Estimates, from a fitted model

# ML-estimated lattice thermal conductivity [W/(m K)]
KErGeSe4, 0.93
Cu0.01Bi2Se1.05S1.95, 1.01
BeAgSb, 2.87
cobalt monocarbide (CoC), 25.0
Nb0.86Co0.99Ru0.01Sb, 4.33
SnS1.18Se0.82, 4.47
CuCeO3, 4.06
AsAu3, 0.78
EuTm2Sn2, 2.85
selane (H2Se), 2.75
CdSnSb2, 2.74
Pt0.05Li0.95MnP, 4.68
ScGaS3, 4.05
Pr0.94Os4Bi9.0525In3.0175, 0.95
SmZn3P3, 3.92
Al0.8In0.2CuTe2, 4.17